Approximate values: calculated results with some random noise added.

The approximate dielectric-dependent hybrid + SOC Ev(CaHfO3) - Ev(La0.5Y0.5Al0.25Lu0.75O3) for the CaHfO3/La0.5Y0.5Al0.25Lu0.75O3 heterojunction, strained to La0.5Y0.5Al0.25Lu0.75O3 (001) is about -0.93 eV.
For the E(solute at interface) − E(solute in bulk Si0.5Ge0.5) for the Si0.5Ge0.5/Si(001) interface containing F interstitials (areal density 1.69 × 10¹⁴ cm⁻²) (remark: the alloy is an ordered stand-in), the approximate DFT-r2SCAN value is about 0.0 eV.
Approximate DFT-r2SCAN puts the (2−/+) charge transition level above the VBM for a Si atom occupying a Sc lattice site paired with a Sc vacancy defect in cubic scandia (Ia-3, cubic) (remark: the host may rearrange around Si_Sc–v_Sc(+1)) at about 1.17 eV.
For the In0.25Ga0.75N/GaN(0001) heterojunction with an interfacial H interstitial (areal density 0.95 × 10¹⁴ cm⁻²), approximate DFT-r2SCAN gives the E(solute at interface) − E(solute in bulk In0.25Ga0.75N) as about -0.11 eV.
Approximate DFT-HSE06 puts the E_bind ((Ca_Ga-Cl_O)[+] from Ca_Ga[0] + Cl_O[+], energy cost of separating the pair) for a Ca atom occupying a Ga lattice site paired with a Cl atom occupying an O lattice site in beta-gallium(III) oxide at about 0.06 eV.
This section concerns the AlSb0.3125As0.6875/AlSb0.5P0.5 heterojunction, strained to AlAs0.6875Sb0.3125 (001), whose Ec(AlP0.5Sb0.5) - Ec(AlAs0.6875Sb0.3125) in approximate HSE06 + SOC is about -0.2 eV.
With approximate r2SCAN with hybrid band edges, the Ec(Ba0.8Nb0.2O1.11N0.12) - Ec(4H-SiC) for 4H-SiC with a Ba0.8Nb0.2O1.11N0.12 overlayer (remark: a learned potential made the glass; this method failed a lab check: barrier for electrons) is about -0.78 eV.
